Surrogate-model predictions for possibly hypothetical materials (not first-principles results):

amorphous Sc0.6Ca0.4O1.3 on monolayer WS2 by ML-r2SCAN with hybrid band edges (remark: a learned potential made the glass; this method failed a lab check) => CBO (insulator relative to the semiconductor) 3.05 eV